Calculated results with some random noise added

According to approximate HSE06, interstitial F next to interstitial F in SiGe, ordered as zinc blende (the real alloy is random) (remark: F_i–F_i(0) can rearrange into a lower defect; F_i can rearrange into a lower defect) has a binding energy, neutral complex from neutral partners of 1.47 eV.
According to approximate HSE06, one N atom in place of a host O atom with substitutional Ti on the Ga site as its nearest neighbour in beta-Ga2O3 (C2/m) has a binding energy of the +1 complex of 0.06 eV.
At the approximate r2SCAN level, Ti on Ru moving with a neighbouring V_Ru in Ru (P63/mmc) (hcp) shows a migration barrier (in all three dimensions) of 2.03 eV.
According to approximate HSE06, the C_Si-F_O pair in alpha-quartz SiO2 (P3221) (remark: the host may rearrange around F_O(0)) has an association energy for C_Si(0) + F_O(0) → C_Si–F_O(0) of 2.47 eV.
At the approximate HSE06 level, the +5 state of P on interstitial sites in In2O3 (bixbyite) (remark: r2SCAN's barrier changed by -0.57 eV from the smaller supercell to the larger, so it may not be converged in the cell's size) shows a migration barrier (in all three dimensions) of 2.43 eV.
At the approximate HSE06 level, the Be-on-Al substitution directly beside the As vacancy in zinc-blende AlAs (F-43m) shows a ε(0/-1) − E_V of 1.64 eV.
According to approximate HSE06, fluorine substituting for oxygen paired with a hydrogen interstitial in theta-Al2O3 (C2/m) has a location of ε(0/-2) above the valence band edge of 6.85 eV.
According to approximate HSE06, substitutional Al on the Si site as a nearest neighbour of Y substituting for Hf in hafnon, HfSiO4 has a binding energy of the -2 complex of -0.74 eV.
At the approximate HSE06 level, N on the O site paired with a O vacancy carrying total charge +1 in ZnO (P63mc) (wurtzite) shows a migration energy (within the (0 0 1) plane) of 1.44 eV.
According to approximate HSE06, interstitial Ti atoms in charge state +4 in ZrO2 (P21/c) (monoclinic) has a long-range migration barrier (along [1 0 1]) of 1.69 eV.
According to approximate HSE06, the nearest-neighbour pair of N occupying one O site and N substituting for O in quartz-type GeO2 (remark: the host may rearrange around N_O–N_O(+2)) has a +2/+1 transition level relative to the CBM (downward) of 3.77 eV.
At the approximate r2SCAN level, mobile interstitial Si in the +4 charge state in SnO2 (P42/mnm) (rutile) (remark: In r2SCAN a form with the displaced host atom further from the guest, or the host further rearranged, lies up to 0.2 eV below the lowest compact form) shows a migration enthalpy (along [0 0 1]) of 0.13 eV.
At the approximate HSE06 level, In on Ga's site next to Mn on Ga's site in wurtzite GaN shows a E(+2/+1) − E_VBM of 0.77 eV.
At the approximate HSE06 level, yttrium on the hafnium site beside a Nb_Hf substitution in monoclinic HfO2 shows a depth of the +1/0 level below the CBM of 5.95 eV.
According to approximate HSE06, substitutional tungsten on the hafnium sublattice in Hf0.5Zr0.5O2 in hafnia's polar orthorhombic form, with Hf and Zr in alternate (001) planes (remark: some electrons of W_Hf(-4) may be the host's own; some electrons of W_Hf(-6) may be the host's own; W_Hf(-6) may not be converged; the host may rearrange around W_Hf(-6)) has a ε(-4/-6) referenced to the valence band edge of 5.58 eV.
At the approximate HSE06 level, the nearest-neighbour configuration of N substituting for C and C on the Si sublattice in 3C-SiC (F-43m) shows a transition level for +1/0 relative to the VBM of 2.01 eV.
At the approximate HSE06 level, the O_N substitutional defect and O on the N sublattice side by side in h-BN (P63/mmc) shows a transition level above valence band (+2/+1) of 2.72 eV.
At the approximate HSE06 level, the +3 state of diffusing Cr interstitials in fluorite CaF2 (unpaired electrons: 3) shows a long-range migration barrier (in all three dimensions) of 2.55 eV.
At the approximate HSE06 level, the Nb_Ti substitutional defect and a vacancy on the O sublattice side by side in rutile TiO2 (remark: sensitive to the host's soft mode) shows a binding energy, neutral complex from neutral partners of -0.13 eV.
According to approximate HSE06, substitutional N on the O sublattice next to a vacancy on the O site in bixbyite Y2O3 has a 0/-1 level, VBM-referenced of 4.55 eV.
At the approximate HSE06 level, Zn on Si's site next to interstitial Si in diamond cubic Si (Fd-3m) (remark: Zn_Si–Si_i(+1) has rearranged away from the named sites; Zn_Si–Si_i(0) has rearranged away from the named sites) shows a distance of the +1/0 level below the conduction band of 0.59 eV.
At the approximate HSE06 level, Li occupying one Mg site in the first coordination shell of Ti at a site normally held by Mg in rock-salt MgO shows a binding energy for E_F pinned at the valence band's top of 0.93 eV.
According to approximate HSE06, one Zn atom in place of a host Al atom next to the N monovacancy in wurtzite AlN (P63mc) has a pair binding energy at total charge -2 of 0.29 eV.
According to approximate r2SCAN, migration of interstitial N in Ir (Fm-3m) (fcc) has a long-range migration barrier (in all three dimensions) of 2.39 eV.